Machine-learning estimates, not calculations

Calculations on an orthorhombic BiVO4(010)/monoclinic InTaO4(010) junction with ML-estimated r2SCAN+rVV10 yield a work of separation W_sep of 1.4 J/m2.